Estimates for ideal, clean interfaces

[ML-predicted r²SCAN+rVV10] Fe3Al(100) on top of MoN(10-10): work of separation = 4.3 J/m²
[ML-predicted r²SCAN+rVV10] I41md NbAs(103) on C2/m TaSb2(10-1): work of separation = 1 J/m²
[ML-predicted r²SCAN+rVV10] P63/mmc Cd(10-10) on P21/c La2Si2O7(001) (remark: this method failed a lab check: work of separation): work of separation = 0.6 J/m²
[ML-predicted r²SCAN+rVV10] Pd(111)/TaN(10−10) (tungsten carbide structure) (remark: this method has passed no lab check, and failed one on pairs that react): work of separation = 2.4 J/m²
[ML-predicted r²SCAN+rVV10] Pt5Se4(001) on top of BaPd(010): work of separation = 1.5 J/m²
[ML-predicted r²SCAN+rVV10] La2SiO5(100) on top of Nb2O5(111): work of separation = 1.5 J/m²
[ML-predicted r²SCAN+rVV10] AlB2(0001) on top of Ti4O5(100): work of separation = 3.3 J/m²
[ML-predicted r²SCAN+rVV10] cubic La(100) on top of CuAlS2(101) (remark: this method failed a lab check: work of separation): work of separation = 1.8 J/m²
[ML-predicted r²SCAN+rVV10] NdTe(100) on top of TbHg(110): work of separation = 1.4 J/m²
[ML-predicted r²SCAN+rVV10] Ru(0001)/MoSi2(110) (molybdenum disilicide type) (remark: this method has passed no lab check, and failed one on pairs that react): work of separation = 4.8 J/m²
[ML-predicted r²SCAN+rVV10] LaMg2(100) on top of Cu2ZnGeTe4(001) (remark: this method failed a lab check: work of separation): work of separation = 2.6 J/m²
[ML-predicted r²SCAN+rVV10] P63/mcm Hf5Ge3(0001) on P63/mmc La(0001): work of separation = 2.4 J/m²
[ML-predicted r²SCAN+rVV10] Fm-3m Pt(110) on P4/mmm MnPt(001): work of separation = 5.2 J/m²
[ML-predicted r²SCAN+rVV10] LaCuO3(01-12) on top of PtIn2(111): work of separation = 2.8 J/m²
[ML-predicted r²SCAN+rVV10] Ta(110) on top of MoC(11-20): work of separation = 5.1 J/m²
[ML-predicted r²SCAN+rVV10] cubic ZrO2(110) on top of GdTaO4(001): work of separation = 1.6 J/m²
[ML-predicted r²SCAN+rVV10] Pnma Ni2Ge(101) on Pm-3m LaMg(110): work of separation = 3 J/m²
[ML-predicted r²SCAN+rVV10] IrSi(011) on top of Zr3Ge(100): work of separation = 4.3 J/m²
[ML-predicted r²SCAN+rVV10] cubic TaN(100) on top of TiIr3(100): work of separation = 4.6 J/m²
[ML-predicted r²SCAN+rVV10] Ca2Ge(100) on top of ZrSiO4(110): work of separation = 0.8 J/m²
[ML-predicted r²SCAN+rVV10] Im-3m Ta(100) on Pmc21 ScAlN2(010) [wurtzite (10-10)] (remark: this method failed a lab check: work of separation): work of separation = 2.7 J/m²
[ML-predicted r²SCAN+rVV10] Mo(100) on top of Ru5Si3(010): work of separation = 5.1 J/m²
[ML-predicted r²SCAN+rVV10] LaGa2(10-11) on top of CdSnAs2(110) (remark: this method failed a lab check: work of separation): work of separation = 1.4 J/m²
[ML-predicted r²SCAN+rVV10] Ti(0001)/V2C(110) (ζ-Fe2N type) (remark: this method has passed no lab check, and failed one on pairs that react): work of separation = 4.9 J/m²